{"formula": "HgZnSn2As4", "sg": "I4122", "xc": "ML-r2SCAN+rVV10", "ωp [eV]": 0.7}
{"formula": "La(111) on TiSi2(001) (C54 structure)", "xc": "ML-r2SCAN+rVV10", "remark": "this method failed a lab check", "work of separation (WoS) [J/m2]": 2.7}
{"formula": "orthorhombic palladium chloride", "sg": "Pnnm", "case": "(100) facet", "xc": "ML-r2SCAN+U", "surface energy [J/m2]": 0.2}
{"formula": "monolayer Bi₂Se₃ supported on Sn(101)", "xc": "ML-r2SCAN+rVV10 with HSE06 band edges", "remark": "this method failed a lab check", "Schottky barrier to the conduction band [eV]": -0.8}
{"formula": "Fe(110)/V-ended SrVO₃(001)", "xc": "ML-r2SCAN+rVV10", "remark": "this method failed a lab check", "work of separation (WoS) [J/m2]": 2.6}
{"formula": "interface of InGaSb (18.75% In) with MgS₀.₅₆₂₅Se₀.₁₂₅Te₀.₃₁₂₅, coherently strained to (001)-oriented InAs", "xc": "ML-HSE06 with spin–orbit coupling", "remark": "this method failed a lab check", "valence band offset ΔEv (positive if lower in MgS₀.₅₆₂₅Se₀.₁₂₅Te₀.₃₁₂₅) [eV]": 1.8}
{"formula": "orthorhombic ThFe₅P₃", "sg": "Pnma", "case": "phosphorus–iron anti-site defect pair, charge: 0", "xc": "ML-r²SCAN", "energy cost of swapping two nearby atoms [eV]": 2.9}
{"formula": "amorphous Ba₂₇Te₁₆S₅₇", "xc": "ML-r2SCAN+rVV10", "remark": "a learned potential made the glass", "formation energy per atom [eV atom⁻¹]": -1.0}
{"formula": "tetragonal Si₃₂C₃₁", "sg": "P4̄2m", "xc": "ML-HSE", "predicted Eg [eV]": 1.8}
{"formula": "Pt₂Ge on an AlN(0001̄) substrate", "xc": "ML-r²SCAN", "interfacial energy per unit area (γ_int) [J/m2]": 1.6}
{"formula": "amorphous Zr59La31Hf10 oxide", "xc": "ML-r2SCAN with HSE06's shift", "remark": "a learned potential made the glass; this method failed a lab check", "predicted Tauc band gap [eV]": 5.2}
{"formula": "amorphous As₄₁Se₄₀S₁₉", "xc": "ML-r²SCAN", "remark": "a learned potential made the glass", "ε(0)": 10}